{"compound": "C10H7Br3Bi2O", "space_group": "#2", "method": "ML-r2SCAN + SOC", "conduction spin splitting coefficient α [eV Å]": 0.0000}
{"compound": "K6SSe2", "space_group": "#164", "method": "ML-r2SCAN + SOC", "conduction spin splitting coefficient α [eV Å]": 0.0000}
{"compound": "MgB2O4 (magnesium metaborate)", "space_group": "#148", "method": "ML-r2SCAN + SOC", "conduction spin splitting coefficient α [eV Å]": 0.0000}
{"compound": "Ba3CrN4", "space_group": "Pbca", "method": "ML-r2SCAN + SOC", "conduction spin splitting coefficient α [eV Å]": 0.0000}
{"compound": "C10H16Ta4S5", "space_group": "P4/mmm", "method": "ML-r2SCAN + SOC", "conduction spin splitting coefficient α [eV Å]": 0.0000}
{"compound": "SrLaNaTe3 (strontium lanthanum sodium telluride)", "space_group": "#62", "method": "ML-r2SCAN + SOC", "conduction spin splitting coefficient α [eV Å]": 0.0000}
{"compound": "C18H4N2O4", "space_group": "#14", "method": "ML-r2SCAN + SOC", "conduction spin splitting coefficient α [eV Å]": 0.0000}
{"compound": "Sr(AsF6)(BF4)", "space_group": "Pnma", "method": "ML-r2SCAN + SOC", "conduction spin splitting coefficient α [eV Å]": 0.0000}
{"compound": "Sr5Au2O8 (strontium gold oxide)", "space_group": "#139", "method": "ML-r2SCAN + SOC", "conduction spin splitting coefficient α [eV Å]": 0.0000}
{"compound": "ordered Ba2Hf0.5Zr0.5PdO6", "space_group": "#225", "method": "ML-r2SCAN + SOC", "conduction spin splitting coefficient α [eV Å]": 0.0000}
{"compound": "AuAlTe2 (gold aluminum telluride)", "space_group": "#84", "method": "ML-r2SCAN + SOC", "conduction spin splitting coefficient α [eV Å]": 0.0000}
{"compound": "BaCuScSe3 (barium copper scandium selenide)", "space_group": "#63", "method": "ML-r2SCAN + SOC", "conduction spin splitting coefficient α [eV Å]": 0.0000}
{"compound": "Ca3NiON2", "space_group": "#123", "method": "ML-r2SCAN + SOC", "conduction spin splitting coefficient α [eV Å]": 0.0000}
{"compound": "SnIrTe (tin iridium telluride)", "space_group": "#14", "method": "ML-r2SCAN + SOC", "conduction spin splitting coefficient α [eV Å]": 0.0000}
{"compound": "Cs4Mo5O17 (cesium molybdenum oxide)", "space_group": "#63", "method": "ML-r2SCAN + SOC", "conduction spin splitting coefficient α [eV Å]": 0.0000}
{"compound": "Ra3HfMn2O9 (radium hafnium manganese oxide)", "space_group": "#164", "method": "ML-r2SCAN + SOC", "conduction spin splitting coefficient α [eV Å]": 0.0000}
{"compound": "ordered Ba2NCl0.5Br0.5", "space_group": "#166", "method": "ML-r2SCAN + SOC", "conduction spin splitting coefficient α [eV Å]": 0.0000}
{"compound": "Cs2SiI2Cl4", "space_group": "I4/mmm", "method": "ML-r2SCAN + SOC", "conduction spin splitting coefficient α [eV Å]": 0.0000}
{"compound": "TbBiV2O8", "space_group": "I-4m2", "method": "ML-r2SCAN + SOC", "conduction spin splitting coefficient α [eV Å]": 0.4340}
{"compound": "AgCdF4 (silver cadmium fluoride)", "space_group": "#15", "method": "ML-r2SCAN + SOC", "conduction spin splitting coefficient α [eV Å]": 0.0000}
{"compound": "ZrTe2As6O8", "space_group": "#148", "method": "ML-r2SCAN + SOC", "conduction spin splitting coefficient α [eV Å]": 0.0000}
{"compound": "RbAlH3BP2O10", "space_group": "#15", "method": "ML-r2SCAN + SOC", "conduction spin splitting coefficient α [eV Å]": 0.0000}
{"compound": "Ba3SnCl8 (barium tin chloride)", "space_group": "#139", "method": "ML-r2SCAN + SOC", "conduction spin splitting coefficient α [eV Å]": 0.0000}
{"compound": "AgBiF4 (silver bismuth fluoride)", "space_group": "#123", "method": "ML-r2SCAN + SOC", "conduction spin splitting coefficient α [eV Å]": 0.0000}
{"compound": "YVO4 (yttrium orthovanadate)", "space_group": "#88", "method": "ML-r2SCAN + SOC", "conduction spin splitting coefficient α [eV Å]": 0.0000}
{"compound": "Rb3In5As2S8", "space_group": "#8", "method": "ML-r2SCAN + SOC", "conduction spin splitting coefficient α [eV Å]": 0.0961}
{"compound": "GeTe2 (germanium ditelluride)", "space_group": "#122", "method": "ML-r2SCAN + SOC", "conduction spin splitting coefficient α [eV Å]": 0.3344}
{"compound": "C2H10Sn2Ge4N2O12", "space_group": "#2", "method": "ML-r2SCAN + SOC", "conduction spin splitting coefficient α [eV Å]": 0.0000}
{"compound": "Ge14H10Ag2N2O9", "space_group": "C2/c", "method": "ML-r2SCAN + SOC", "conduction spin splitting coefficient α [eV Å]": 0.0000}
{"compound": "Ca2InGaSe5", "space_group": "Cmc21", "method": "ML-r2SCAN + SOC", "conduction spin splitting coefficient α [eV Å]": 0.1383}
{"compound": "C12H16N2O12", "space_group": "P-1", "method": "ML-r2SCAN + SOC", "conduction spin splitting coefficient α [eV Å]": 0.0000}
{"compound": "Cs2ZrP2 (cesium zirconium phosphide)", "space_group": "#72", "method": "ML-r2SCAN + SOC", "conduction spin splitting coefficient α [eV Å]": 0.0000}